Machine-learning estimates for materials that may not exist (not first-principles results):

According to ML-r²SCAN+rVV10, the (111) surface of CuIn2SnAs4 [Pmmm] has a γ_surf of 0.7 J/m².
According to ML-r²SCAN+rVV10, BaAcO2Br [I4mm] has an effective mass of electrons of 0.5 m_e.
At the ML-r²SCAN level, hexagonal Ga4Mg3Te9 [P63, no. 173] shows a bulk modulus of 29 GPa.
At the ML-r²SCAN+rVV10 level, Li6Si3Sn5Bi12Sb6 [P312] shows a predicted band gap of 0.1 eV.
According to ML-r²SCAN+rVV10, non-crystalline BiWOx (Bi:W = 59:41) (remark: a learned potential made the glass) has a mass per unit volume of 7.5 g/cm^3.
At the ML-r²SCAN+rVV10 with HSE06 band edges level, cubic SrS(100)/tetragonal CdSiAs2(101) shows a band offset VBM(film) − VBM(substrate) of -1.2 eV.
At the ML-GGA-PBEsol level, monoclinic Sn11PtBa4O16 [Pm, no. 6] shows a predicted band gap of 0.8 eV.
At the ML-HSE level, monoclinic Cu3Tm2GeSe2O11 [C2/c, no. 15] shows an ion-clamped dielectric constant of 4.1.
According to ML-HSE, the (100) surface of Na2Zn3F8 [C2/m] (from the bulk band edges) has an ionization energy of 7.5 eV.
According to ML-revTPSS, orthorhombic SiP3Pd10 [Pmn21, no. 31] has a predicted band gap of 0.0 eV.
According to ML-r²SCAN, a-Fe–Mo–B–P (43 at.% Fe, 41 at.% Mo, 5 at.% B and 11 at.% P) (remark: a learned potential made the glass) has a formation energy per atom of 0.1 eV/atom.
According to ML-r²SCAN with HSE06's shift, amorphous Cu50Si35Zn15 oxide (remark: a learned potential made the glass; this method failed a lab check) has a predicted optical band gap (Tauc) of 3.8 eV.
At the ML-r²SCAN level, a stack with a mixed oxide of promethium (75%) and strontium (25%) between amorphous SiO2 and amorphous HfO2 (remark: a learned potential made the glass; this method failed a lab check; the HfO2 is largely crystalline) shows a Vth change of -0.75 V.
At the ML-r²SCAN level, the monoclinic BaCO2 (110) surface [P21/c, no. 14] shows a γ_surf of 0.4 J/m².
At the ML-r²SCAN level, orthorhombic LaZnAg2F7 [Imm2, no. 44] shows an effective mass of electrons of 0.6 m_e.
At the ML-r²SCAN level, Sc2MgAu2Zn2Al [P-4m2] shows a G of 41 GPa.
At the ML-r²SCAN with HSE06's shift level, amorphous Ge25Te60Se15 (remark: a learned potential made the glass; this method failed a lab check) shows a predicted optical band gap (Tauc) of 0.7 eV.
At the ML-r²SCAN with HSE06 band edges level, a Ni atom occupying a P lattice site in monoclinic Ca3Si8P14 [P21/c, no. 14] (at the allowed chemical potentials that minimize its formation energy) (remark: further charges may be stable) shows an energy of defect formation with the Fermi level at the gap centre of 2.1 eV.
At the ML-r²SCAN level, monoclinic MgCd2SiSSe3 [Cm, no. 8] shows an isotopically pure average lattice thermal conductivity at 300 K (r2SCAN, BTE) of 3.0 W/(m·K).
According to ML-r²SCAN+rVV10, the α-cristobalite-type SiO2(001)/Mg(0001) interface (remark: this method failed a lab check) has a work of interfacial separation per unit area of 1.7 J/m².
At the ML-r²SCAN+rVV10 level, the LaCl3 bilayer (space group No. 12) (remark: this method failed a lab check) shows a separation work of 0.31 J/m².
According to ML-r²SCAN with HSE06's shift, non-crystalline Al-Hf-Si-O-N (cation ratio Al:Hf:Si = 72:22:6, N/(N+O) = 0.15) (remark: a learned potential made the glass; this method failed a lab check) has a predicted optical band gap (Tauc) of 4.9 eV.
At the ML-r²SCAN with HSE06 band edges level, C on O's site in Sr2ZnPdO5 [Cmc21] (remark: further charges may be stable) shows a (+1/0) donor level above the valence band of 1.1 eV.
According to ML-r²SCAN+rVV10, the triclinic Ta2Ra2O7 (110) surface [P-1, no. 2] has an ionization energy of 5.6 eV.